BaNiO3(11-20)/Ag2BaS2(0001)
functional: ML-r2SCAN+rVV10
remark: this method failed a lab check
work per unit area to separate the interface into two free surfaces: 0.75 J m⁻²

P63/mmc BaAgSb(10-10) on R-3m Ba3As2O8(0001)
functional: ML-r2SCAN+rVV10
remark: this method failed a lab check
work per unit area to separate the interface into two free surfaces: 0.46 J m⁻²

Zr3Te(100)/MgCl2(0001)
functional: ML-r2SCAN+rVV10
remark: this method failed a lab check
work per unit area to separate the interface into two free surfaces: 0.29 J m⁻²

Fddd TiGe2(111) on P63mc GaN(11-20), fit 2
functional: ML-r2SCAN+rVV10
remark: this method failed a lab check
work per unit area to separate the interface into two free surfaces: 1.40 J m⁻²

Fm-3m ErSb(100) on C2/m AlNbO4(110)
functional: ML-r2SCAN+rVV10
remark: this method failed a lab check
work per unit area to separate the interface into two free surfaces: 0.79 J m⁻²

InAs(110)/HgCdTe2(100) [zincblende (110)]
functional: ML-r2SCAN+rVV10
remark: this method failed a lab check
work per unit area to separate the interface into two free surfaces: 0.81 J m⁻²

Ti3AlC2(0001)/Ge2Sb2Te5(0001)
functional: ML-r2SCAN+rVV10
remark: this method failed a lab check
work per unit area to separate the interface into two free surfaces: 2.36 J m⁻²

P6/mmm NbB2(10-11) on Cmcm Ca3VN3(100)
functional: ML-r2SCAN+rVV10
remark: this method failed a lab check
work per unit area to separate the interface into two free surfaces: 1.21 J m⁻²

Pnnm RuAs2(101) on P63/mmc SrIn2P2(0001)
functional: ML-r2SCAN+rVV10
remark: this method failed a lab check
work per unit area to separate the interface into two free surfaces: 2.03 J m⁻²

Pm-3m ScAl3(100) on Fd-3m LaRh2(111)
functional: ML-r2SCAN+rVV10
remark: this method failed a lab check
work per unit area to separate the interface into two free surfaces: 3.13 J m⁻²

F-43m ZnSe(100) on Pnna GeAsSe(001)
functional: ML-r2SCAN+rVV10
remark: this method failed a lab check
work per unit area to separate the interface into two free surfaces: 0.37 J m⁻²

CoB(110)/Cu2CdGeSe4(001)
functional: ML-r2SCAN+rVV10
remark: this method failed a lab check
work per unit area to separate the interface into two free surfaces: 1.46 J m⁻²

CaCl2(010)/Si(111), fit 3
functional: ML-r2SCAN+rVV10
remark: this method failed a lab check
work per unit area to separate the interface into two free surfaces: 0.85 J m⁻²

I4/mcm Cr5B3(001) on Pm-3n Nb3Te(100)
functional: ML-r2SCAN+rVV10
remark: this method failed a lab check
work per unit area to separate the interface into two free surfaces: 4.99 J m⁻²

Pm-3m ScPd3(100) on Fm-3m PmPo(100)
functional: ML-r2SCAN+rVV10
remark: this method failed a lab check
work per unit area to separate the interface into two free surfaces: 2.35 J m⁻²

K2Te(110)/Ca4Sb2O(001)
functional: ML-r2SCAN+rVV10
remark: this method failed a lab check
work per unit area to separate the interface into two free surfaces: 0.51 J m⁻²

PtAl(111)/Ru(0001)
functional: ML-r2SCAN+rVV10
remark: this method failed a lab check
work per unit area to separate the interface into two free surfaces: 4.11 J m⁻²

Bi2SiO5(100)/CdSnP2(100)
functional: ML-r2SCAN+rVV10
remark: this method failed a lab check
work per unit area to separate the interface into two free surfaces: 1.15 J m⁻²

P63/mmc MoS2(0001) on R-3m TlBiS2(0001)
functional: ML-r2SCAN+rVV10
remark: this method failed a lab check
work per unit area to separate the interface into two free surfaces: 0.23 J m⁻²

cubic CdSe(100)/Ge(111)
functional: ML-r2SCAN+rVV10
remark: this method failed a lab check
work per unit area to separate the interface into two free surfaces: 1.31 J m⁻²

HfRu(110)/ZnSnAs2(110)
functional: ML-r2SCAN+rVV10
remark: this method failed a lab check
work per unit area to separate the interface into two free surfaces: 2.62 J m⁻²

P63/mmc PtSn(10-11) on Fm-3m BaSe(100)
functional: ML-r2SCAN+rVV10
remark: this method failed a lab check
work per unit area to separate the interface into two free surfaces: 1.07 J m⁻²

NaInSe2(10-14)/AgGaS2(110)
functional: ML-r2SCAN+rVV10
remark: this method failed a lab check
work per unit area to separate the interface into two free surfaces: 0.56 J m⁻²

K(110)/Ta3AlC2(0001)
functional: ML-r2SCAN+rVV10
remark: this method failed a lab check
work per unit area to separate the interface into two free surfaces: 1.18 J m⁻²